# Values estimated by a neural network for materials that may not exist (not first-principles results)

When BaY7Al4 (Cmcm) is calculated with ML-r2SCAN, the hyperbolic bandwidth is 0.000 eV.
We ran ML-r2SCAN on SrCaInIr2 (P3m1, No. 156) and found that its hyperbolic bandwidth is 0.000 eV.
When SrAuPd5 (P4/mmm) is calculated with ML-r2SCAN, the hyperbolic bandwidth is 0.000 eV.
We ran ML-r2SCAN on La2Fe4Zn5 (Fmmm, No. 69) and found that its hyperbolic bandwidth is 0.000 eV.
When InNiSn8Ge2 (P4/mmm, No. 123) is calculated with ML-r2SCAN, the hyperbolic bandwidth is 0.000 eV.
When YMgAgRhAu5 (P1, No. 1) is calculated with ML-r2SCAN, the hyperbolic bandwidth is 0.000 eV.
We ran ML-r2SCAN on Y2Ni (Pnma, No. 62) and found that its hyperbolic bandwidth is 0.000 eV.
We ran ML-r2SCAN on CaCu4Si (P-6m2, No. 187) and found that its hyperbolic bandwidth is 0.000 eV.
We ran ML-r2SCAN on Co5AgS8 (C2/m, No. 12) and found that its hyperbolic bandwidth is 0.000 eV.
When LaAlGe (lanthanum aluminum germanide) (Imm2, No. 44) is calculated with ML-r2SCAN, the hyperbolic bandwidth is 0.000 eV.
We ran ML-r2SCAN on Zr4NbN5 (I4/mmm, No. 139) and found that its hyperbolic bandwidth is 0.001 eV.
We ran ML-r2SCAN on Sc4CGa5 (Pm) and found that its hyperbolic bandwidth is 0.000 eV.
We ran ML-r2SCAN on NiNbPd4 (P4/mmm, No. 123) and found that its hyperbolic bandwidth is 0.000 eV.
When YThFe7Co5Pd (Amm2, No. 38) is calculated with ML-r2SCAN, the hyperbolic bandwidth is 0.000 eV.
When Hf14Po4SbAs3 (Fddd, No. 70) is calculated with ML-r2SCAN, the hyperbolic bandwidth is 0.000 eV.
We ran ML-r2SCAN on Cu4Ag2Sb2Au11 (I4/mmm) and found that its hyperbolic bandwidth is 0.000 eV.
We ran ML-r2SCAN on SrAuZn11 (C2/m, No. 12) and found that its hyperbolic bandwidth is 0.000 eV.
We ran ML-r2SCAN on Ti2MnSn2 (C2/m, No. 12) and found that its hyperbolic bandwidth is 0.000 eV.
When Ti6TaSnO (Pmn21, No. 31) is calculated with ML-r2SCAN, the hyperbolic bandwidth is 0.000 eV.
We ran ML-r2SCAN on Mg2AuPd6 (C2/m, No. 12) and found that its hyperbolic bandwidth is 0.000 eV.
When Ta5AlSn2 (I4/mcm, No. 140) is calculated with ML-r2SCAN, the hyperbolic bandwidth is 0.000 eV.
When MgCrCS (P-6m2, No. 187) is calculated with ML-r2SCAN, the hyperbolic bandwidth is 0.000 eV.
We ran ML-r2SCAN on SrMg5In2 (Immm, No. 71) and found that its hyperbolic bandwidth is 0.000 eV.
When NiSiP2 (P-4m2, No. 115) is calculated with ML-r2SCAN, the hyperbolic bandwidth is 0.000 eV.
We ran ML-r2SCAN on Hf2Ni2Pd (P4/mbm) and found that its hyperbolic bandwidth is 0.000 eV.
When WReCo2 (P-6m2, No. 187) is calculated with ML-r2SCAN, the hyperbolic bandwidth is 0.000 eV.
When La2P4PdPt2Rh (Pmmm, No. 47) is calculated with ML-r2SCAN, the hyperbolic bandwidth is 0.000 eV.
When Sr3ZrIn18Ga8Ru3 (P4/mmm, No. 123) is calculated with ML-r2SCAN, the hyperbolic bandwidth is 0.000 eV.
When Ca3AuSb (P-42m) is calculated with ML-r2SCAN+rVV10, the hyperbolic bandwidth is 0.000 eV.
When HfZrAg2 (P4/mmm) is calculated with ML-r2SCAN, the hyperbolic bandwidth is 0.000 eV.
We ran ML-r2SCAN on RhRuGe2 (Pmn21) and found that its hyperbolic bandwidth is 0.079 eV.
When Ta6ON (P-31c, No. 163) is calculated with ML-r2SCAN, the hyperbolic bandwidth is 0.000 eV.